Calculated results with some random noise added

formula	space group	system	functional	remark	result
cubic scandium(III) oxide	-	N-vacancy pair (N(O)–V(Sc))	approximate HSE06	-	E(2+/1+) - E_VBM 1.98 eV
α-quartz silicon dioxide	-	Hf-vacancy pair (Hf(Si)–V(O))	approximate HSE06	at or just beyond a band edge in HSE06	E(1-/2-) - E_VBM 8.33 eV
monoclinic hafnium zirconate (HfZrO4)	Pc	Ga-W pair (Ga(Hf)–W(Hf)), an ordered alloy	approximate HSE06	a level of Ga_Hf–W_Hf may be missing	E(0/1-) - E_VBM 3.91 eV
w-aluminium nitride	-	Li-H pair (Li(Al)–H(i))	approximate HSE06	-	E(0/1-) - E_VBM 1.1 eV
cubic zinc(II) selenide	-	Li-N pair (Li(Zn)–N(Se))	approximate HSE06	-	E(1-/2-) - E_VBM 1.32 eV
orthorhombic hafnium dioxide (HfO2)	Pca21	Mg-Ti pair (Mg(Hf)–Ti(Hf))	approximate HSE06	the host may rearrange around Mg_Hf–Ti_Hf(0)	E(0/2-) - E_VBM 1.77 eV
zircon-type ZrSiO4	-	P-vacancy pair (P(Si)–V(O))	approximate HSE06	-	E(1-/3-) - E_VBM 6.24 eV
cubic magnesia (MgO)	Fm-3m	Ga-Ti pair (Ga(Mg)–Ti(Mg))	approximate HSE06	-	E(1+/1-) - E_VBM 5.74 eV
zinc-blende indium(III) phosphide	F-43m	N-vacancy pair (N(P)–V(In))	approximate HSE06	the host may rearrange around N_P–v_In(+5); N_P–v_In(+3) can rearrange into a lower defect; the host may rearrange around N_P–v_In(+3); N_P–v_In can rearrange into a lower defect; at or just beyond a band edge in HSE06	E(5+/3+) - E_VBM 0.59 eV
4H-carborundum	-	Ge-vacancy pair (Ge(Si)–V(C))	approximate HSE06	-	E(1-/2-) - E_VBM 2.88 eV
diamond cubic Si	Fd-3m	Se on Si's site next to Zn on Si's site	approximate HSE06	-	E(1+/0) - E_VBM -0.07 eV
α-gallium(III) nitride	-	C-Zn pair (C(N)–Zn(Ga))	approximate HSE06	-	E(4+/1-) - E_VBM 0.64 eV